Surrogate-model predictions

monoclinic gallium oxide (100) covered by lead selenide (100)
functional: ML-r2SCAN+rVV10
separation work: 0.42 J/m^2

Fm-3m Au(110) on I-42m Cu2ZnGeSe4(101)
functional: ML-r2SCAN+rVV10
remark: this method failed a lab check: work of separation
separation work: 1.32 J/m^2

CoPt (001) covered by tantalum diboride (0001)
functional: ML-r2SCAN+rVV10
separation work: 6.14 J/m^2

Pnma Ni3B(001) on P4/nmm CaHBr(001)
functional: ML-r2SCAN+rVV10
remark: this method failed a lab check: work of separation
separation work: 0.41 J/m^2

SnF3 (100) covered by beryllium (0001)
functional: ML-r2SCAN+rVV10
remark: this method failed a lab check: work of separation
separation work: 0.64 J/m^2

CaAg (001) covered by zirconium diboride (0001)
functional: ML-r2SCAN+rVV10
separation work: 2.89 J/m^2

Pnma SrNbO3(010) on I4mm BaSrTi2O6(110) [perovskite (100)]
functional: ML-r2SCAN+rVV10
remark: this method failed a lab check: work of separation
separation work: 3.35 J/m^2

sodium fluoride (100) covered by diiron boride (101)
functional: ML-r2SCAN+rVV10
remark: this method failed a lab check: work of separation
separation work: 0.62 J/m^2

Cu3Au(111) on LiYF4(101) (scheelite structure)
functional: ML-r2SCAN+rVV10
remark: this method failed a lab check: a work of adhesion's change between two substrates
ideal work of separation (W_sep): 0.45 J/m^2

strontium pyrotantalate (010) covered by manganese(II) fluoride (100)
functional: ML-r2SCAN+rVV10
separation work: 0.53 J/m^2

Fm-3m Al(111) on R-3 La4Ti3O12(01-12)
functional: ML-r2SCAN+rVV10
remark: this method failed a lab check: work of separation
separation work: 1.32 J/m^2

aluminum arsenide (100) covered by indium (101)
functional: ML-r2SCAN+rVV10
remark: this method failed a lab check: work of separation
separation work: 1.07 J/m^2

R-3m LiPb(10-11) on Pnnm FeAs2(010)
functional: ML-r2SCAN+rVV10
remark: this method failed a lab check: work of separation
separation work: 1.18 J/m^2

P63/mmc Ti3Al(10-10) on I4/mcm Pt3Ge(211)
functional: ML-r2SCAN+rVV10
separation work: 5.34 J/m^2

I4/mmm TiAl3(001) on P213 CoSi(100)
functional: ML-r2SCAN+rVV10
separation work: 3.57 J/m^2

P63/mmc Lu(10-11) on I41/amd YPO4(100)
functional: ML-r2SCAN+rVV10
remark: this method failed a lab check: work of separation
separation work: 1.59 J/m^2

P42/nmc Zn3P2(001) on I-42m Cu2CdGeSe4(001)
functional: ML-r2SCAN+rVV10
separation work: 0.65 J/m^2

dimolybdenum boride (001) covered by thorium (100)
functional: ML-r2SCAN+rVV10
separation work: 3.34 J/m^2

palladium diantimonide (111) covered by lutetium (0001)
functional: ML-r2SCAN+rVV10
separation work: 3.44 J/m^2

Al(001) on Pd2Si(11−21) (Fe2P structure)
functional: ML-r2SCAN+rVV10
remark: this method has passed no lab check, and failed one on pairs that react
ideal work of separation (W_sep): 2.71 J/m^2

thulium (10-11) covered by ThIr5 (10-10)
functional: ML-r2SCAN+rVV10
separation work: 4.88 J/m^2

dihafnium silicide (001) covered by nickel monoboride (010)
functional: ML-r2SCAN+rVV10
separation work: 4.63 J/m^2

Ge4As2Te7 (0001) covered by LiTl (100)
functional: ML-r2SCAN+rVV10
remark: this method failed a lab check: work of separation
separation work: 1.04 J/m^2

monoclinic gallium oxide (100) covered by rhodium (100)
functional: ML-r2SCAN+rVV10
remark: this method failed a lab check: work of separation
separation work: 1.19 J/m^2